Learned estimates of DFT results for possibly hypothetical materials.

Ba2V6O15(PoO3)2 [Pmc21, orthorhombic]
functional: ML-HSE06 hybrid DFT
optical dielectric constant: 4.3

Ti2Ga6Ni8IrRh2 [P4mm]
functional: ML-r2SCAN meta-GGA
shear elastic modulus: 64 GPa

NaGaC [Pm]
functional: ML-r2SCAN meta-GGA
εs: 12

melt-quenched amorphous GaO1.39N0.073
functional: ML-r2SCAN meta-GGA
remark: a learned potential made the glass
predicted E_gap (incl. tail states): 2.9 eV

(601)-oriented Zn2GaAl8 surface [C2/m, monoclinic]
functional: ML-r2SCAN meta-GGA
surface energy γ: 0.8 J m-2

Sr2Ca2Ga3Ni [Cm, monoclinic]
functional: ML-r2SCAN meta-GGA
bare plasma frequency ωpl: 2.8 eV

In0.625Ga0.375As0.9375P0.0625/Al0.875Ga0.125As0.3125P0.6875 on InP(110)
functional: ML-HSE06 + SOC
remark: this method failed a lab check
valence band offset (In0.625Ga0.375As0.9375P0.0625 relative to Al0.875Ga0.125As0.3125P0.6875): 0.5 eV

β-ScIn0.5Ga0.5O3/β-Al0.75Ga1.25O3 on β-Al0.5Ga1.5O3(001)
functional: an ML model of a dielectric-dependent hybrid + SOC
remark: this method failed a lab check
conduction band offset (β-Al0.75Ga1.25O3 relative to β-ScIn0.5Ga0.5O3): 0.3 eV